Estimated by a model fitted to DFT

alpha-quartz SiO2, As_Si-Sr_Si complex by ML-estimated HSE06 → binding energy of the complex formed via As_Si(-1) + Sr_Si(-2) → As_Si–Sr_Si(-3) -1.02 eV
litharge-type SnO, Lu_Sn-Cl_i complex by ML-estimated HSE06 → fixed-charge binding energy for Lu_Sn(-1) + Cl_i(+1) → Lu_Sn–Cl_i(0) 0.71 eV
3C-SiC, nearest-neighbor pair of a missing C atom and a Ge_Si substitution by estimated HSE06 → binding energy associated with Ge_Si(0) + v_C(0) → Ge_Si–v_C(0) 0.45 eV
HfZrO4 (Pc), nearest-neighbour pair of P occupying one O site and interstitial Li, an ordered alloy by ML-HSE06 → binding energy, neutral complex from neutral partners 3.27 eV
B4 ZnO, N interstitial as a nearest neighbour of Si on the O sublattice by estimated HSE06 → binding energy of the pair in charge state +1 2.06 eV
hexagonal GaN, nearest-neighbor pair of a zinc atom occupying a gallium site and cadmium at a gallium site by ML-estimated HSE06 → binding energy (positive if they attract) (Cd_Ga(+1) + Zn_Ga(0) → Cd_Ga–Zn_Ga(+1)) 0.43 eV
monoclinic ZrO2 (P21/c), one Si atom in place of a host Zr atom adjacent to the Mo-on-Zr substitution by ML-predicted HSE06 → binding energy (positive if they attract) (Fermi level at the conduction band's bottom) -0.28 eV
sapphire (Al2O3), complex of a vacancy on the O site and interstitial Cu by estimated HSE06 → association energy for v_O(0) + Cu_i(+1) → v_O–Cu_i(+1) 1.93 eV